{"formula": "LiZn3ScS5", "sg": "P21", "case": "(10-2) facet", "xc": "ML-DFT (r2SCAN)", "ionization potential (IP) [eV]": 6.3}
{"formula": "TiCoIn5", "sg": "P4/mmm", "xc": "ML-DFT (r2SCAN)", "direction-averaged coefficient of linear thermal expansion (CLTE) at room temperature [ppm/°C]": 15}
{"formula": "a-SiO2/a-HfO2 interface with Nb–Tm oxide interlayer (cation ratio 75:25)", "xc": "ML-DFT (r2SCAN)", "remark": "a learned potential made the glass; this method failed a lab check; the HfO2 is largely crystalline", "Vth change [V]": -0.11}
{"formula": "RbMg(HSeO3)2Cl", "sg": "P2/c", "xc": "ML-DFT (r2SCAN)", "electronic dielectric constant": 2.7}
{"formula": "orthorhombic CaCl2(010) grown on cubic MnSe(100)", "xc": "ML-r²SCAN+rVV10", "remark": "this method failed a lab check", "interfacial work of separation [J/m²]": 0.5}
{"formula": "MgNb2O6", "sg": "Pbcn", "case": "W on Nb's site", "xc": "ML-r²SCAN with HSE06 band edges", "remark": "further charges may be stable", "charge-state transition level (-/0) referenced to the VBM [eV]": 4.5}
{"formula": "Fm-3m PtIn2(111) on P-3m1 HfS2(0001)", "xc": "ML-r²SCAN+rVV10 with HSE06 band edges", "remark": "this method failed a lab check", "φ_Bn [eV]": 0.3}
{"formula": "Pt9CuIn2", "sg": "P4/mmm", "xc": "ML-DFT (r2SCAN)", "formation energy from the elements [eV per atom]": -0.3}
{"formula": "InGa3S5", "sg": "R32", "xc": "ML-hybrid DFT (HSE06)", "estimated bandgap [eV]": 2.9}
{"formula": "Zn", "sg": "Fm-3m", "case": "dilute Pt solute", "xc": "ML-DFT (r2SCAN)", "enthalpy of solution from the pure element [eV]": -1.2}
{"formula": "amorphous As41Si14S45", "xc": "ML-r²SCAN+D3", "remark": "a learned potential made the glass", "formation energy E_f [eV per atom]": -0.2}
{"formula": "amorphous Si78Sr8Al7Y7 oxide", "xc": "ML-DFT (r2SCAN)", "remark": "a learned potential made the glass", "formation energy E_f [eV per atom]": -3.0}